Q: What does ML-r²SCAN give for SrNb on amorphous Al2O3 (remark: a learned potential made the glass)?
A: The rigid work of separation is 2.4 J m⁻².

Task: estimate the ML-r²SCAN result for NiW on amorphous HfSiO4 (remark: a learned potential made the glass).
Answer: rigid work of separation 1.3 J m⁻²